P6/mmm BaAg5(11-21) on P41212 MgAs4(100) by ML-r²SCAN+rVV10 with HSE06 band edges (remark: this method failed a lab check) => electron Schottky barrier 0.71 eV
orthorhombic Cu2SnTe3(121) on top of rhombohedral InGaZnO4(11-20) by ML-r²SCAN+rVV10 with HSE06 band edges (remark: this method failed a lab check) => electron Schottky barrier 0.36 eV
tetragonal NbP(101) on top of rhombohedral MgAl2Se4(0001) by ML-r²SCAN+rVV10 with HSE06 band edges (remark: this method failed a lab check) => electron Schottky barrier 0.44 eV
trigonal Ti3O(0001) on top of perovskite CaSnO3(010), fit 2 by ML-r²SCAN+rVV10 with HSE06 band edges (remark: this method failed a lab check) => electron Schottky barrier 0.35 eV
fcc Al(100) on top of orthorhombic Sr2Nb2O7(010) by ML-r²SCAN+rVV10 with HSE06 band edges (remark: this method failed a lab check) => electron Schottky barrier -0.07 eV
orthorhombic CrB(021) on top of monoclinic Y2SiO5(20-1) by ML-r²SCAN+rVV10 with HSE06 band edges (remark: this method failed a lab check) => electron Schottky barrier 2.25 eV
Fd-3m LiGa(111) on Ia-3 La2O3(110) by ML-r²SCAN+rVV10 with HSE06 band edges (remark: this method failed a lab check) => electron Schottky barrier 1.31 eV
rutile RuO2(100) on top of tetragonal Ag2BaGeS4(110) by ML-r²SCAN+rVV10 with HSE06 band edges (remark: this method failed a lab check) => electron Schottky barrier 1.33 eV
tetragonal Hf3Te2(001) on top of rhombohedral Ga2O3(01-12) by ML-r²SCAN+rVV10 with HSE06 band edges (remark: this method failed a lab check) => electron Schottky barrier 1.35 eV
hcp Lu(0001) on top of enargite Cu3AsS4(010) by ML-r²SCAN+rVV10 with HSE06 band edges (remark: this method failed a lab check) => electron Schottky barrier 0.35 eV
trigonal PtSe2(0001) on top of half-Heusler LiZnP(110) by ML-r²SCAN+rVV10 with HSE06 band edges (remark: this method failed a lab check) => electron Schottky barrier 1.49 eV
P-6m2 WN(10-10) on R3c BiAlO3(11-20) by ML-r²SCAN+rVV10 with HSE06 band edges (remark: this method failed a lab check) => electron Schottky barrier 0.66 eV
cubic SrTl(110) on top of monoclinic SrSiO3(10-1) by ML-r²SCAN+rVV10 with HSE06 band edges (remark: this method failed a lab check) => electron Schottky barrier 1.15 eV
bcc Mo(100) on top of cubic ErNiSb(100) by ML-r²SCAN+rVV10 with HSE06 band edges (remark: this method failed a lab check; 4f levels left out) => electron Schottky barrier 0.23 eV
orthorhombic FeAl3Si2(110) on top of cubic CdF2(110) by ML-r²SCAN+rVV10 with HSE06 band edges (remark: this method failed a lab check) => electron Schottky barrier 0.03 eV
orthorhombic CoB(110) on top of cubic RbF(100) by ML-r²SCAN+rVV10 with HSE06 band edges (remark: this method failed a lab check) => electron Schottky barrier 3.04 eV